| Formula | Symmetry | System | Theory | Remark | Result |
|---|---|---|---|---|---|
| SnZn2S4 | #82 | Cr_Zn center | ML-r²SCAN+rVV10 with HSE06 band edges | further charges may be stable | donor level (0/+1) above Ev 1.04 eV |
| Au3AgO5 | #63 | (001) slab | ML-DFT (r2SCAN) | - | VBM depth below vacuum 5.73 eV |
| Fm-3m Ag(111) on R-3c NdAlO3(10-11) | - | - | ML-r²SCAN+rVV10 with HSE06 band edges | this method failed a lab check; 4f levels left out | electron injection barrier 1.78 eV |
| AlV on an a-ZrO2 substrate | - | - | ML-DFT (r2SCAN) | a learned potential made the glass | ideal work of separation with unrelaxed surfaces 2.20 J/m2 |
| HfS2 bilayer | - | - | ML-r²SCAN+rVV10 | this method failed a lab check | reversible work of separation per unit interface area 0.273 J/m2 |
| MgNb3O8 | P-1 | - | ML-hybrid DFT (HSE06) | - | predicted Eg 0.93 eV |
| GeZrBeSi | #216 | - | ML-DFT (r2SCAN) | - | shear modulus G 45.7 GPa |
| CaZrTiN3 | P3m1 | - | ML-r²SCAN+rVV10 | - | shear modulus G 155 GPa |
| MoCs2Cl4F2 | #9 | - | ML-r²SCAN+U and HSE06 | - | electronic contribution to the dielectric constant 2.69 |
| C5H16N2O11S2U | #2 | Vac_O center | ML-hybrid DFT (HSE06) | further charges may be stable | donor level (0/+1) above Ev 1.96 eV |
| MgS | Fm-3m | Al on Mg's site | ML-r²SCAN with HSE06 band edges | further charges may be stable | donor level (0/+1) above Ev 3.55 eV |
| Al0.3125Ga0.6875N/In0.1875Al0.25Ga0.5625N heterojunction, (10−10) orientation, at the in-plane lattice constant of GaN | - | - | ML-HSE06 + spin-orbit coupling | this method failed a lab check | valence band offset Ev(Al0.3125Ga0.6875N) − Ev(In0.1875Al0.25Ga0.5625N) -0.19 eV |
| Y2VLuO7 | Imma | - | ML-hybrid DFT (HSE06) | - | predicted Eg 2.80 eV |
| SmTaO4 (samarium orthotantalate) | #15 | - | ML-r²SCAN+rVV10 | - | shear modulus G 74 GPa |
| BaZnF4 (barium zinc fluoride) | #36 | K_Ba center | ML-DD-RSH-CAM | further charges may be stable | acceptor ionization energy (-1/0) 2.80 eV |
| CsI (caesium iodide) | #76 | (110) slab | ML-r²SCAN+rVV10 | - | specific surface energy 0.19 J/m2 |
| Sr2Au3 | P41212 | - | ML-DFT (r2SCAN) | - | heat of formation -0.79 eV atom⁻¹ |
| Bi2In2Ho3La2 | #8 | - | ML-r²SCAN+rVV10 | 4f levels left out | predicted Eg 0.00 eV |
| amorphous In0.53Zn0.24Ga0.23O1.38 | - | - | ML-r²SCAN+rVV10 | a learned potential made the glass | material density 6.28 g cm⁻³ |
| amorphous Ba0.67Sr0.33O | - | - | ML-r²SCAN+rVV10 | a learned potential made the glass | material density 5.18 g cm⁻³ |
| Al2RhMn | #139 | - | ML-r²SCAN+rVV10 | - | incompressibility 142 GPa |
| amorphous Al0.66Si0.26Ta0.08O1.71 | - | - | ML-hybrid DFT (HSE06) | a learned potential made the glass | predicted energy gap including band tails 5.33 eV |
| Fe3Ti on an a-SiO2 substrate | - | - | ML-DFT (r2SCAN) | a learned potential made the glass | ideal work of separation with unrelaxed surfaces 2.28 J/m2 |
| Ca2Se3O8 | #2 | H_i center | ML-r²SCAN with HSE06 band edges | further charges may be stable | donor level (0/+1) above Ev 2.75 eV |